Estimates, from a fitted model

Columns: ML-estimated average atomic volume [Å^3]; ML-estimated bulk modulus [GPa]; ML-estimated Hill shear modulus [GPa]
BaIr0.69Si0.31O3 14.18, 117, 42.2
Pr2NiGe3 21.1, 88, 47.5
FeH2Si2GaO7 11.31, 84, 36.2
Tl2BeSnTe4 30.2, 22.5, 12.1
BaTe2PbO7 14.96, 84, 40.3
TeFeO4 11.92, 111, 60
Zn2H8Se3N2O12 10.72, 30.9, 16.6
TmZn10Re2 15.68, 117, 61
Zr5GaSi 20.3, 111, 62
Li2Pr2B2TeO10 11.65, 112, 49.6
CoGeH12O6As6 12.59, 20.4, 10.9
C7H9F2NbNS 10.75, 12.6, 5.4
strontium lutetium oxide (SrLu2O4) (Pnma) 14.02, 129, 72
Zr3TlH4N2F3 12.45, 68, 41.0
Mg2SiTe4 30.0, 32.5, 15.4
Te0.8CuSe0.2 21.5, 43.4, 17.4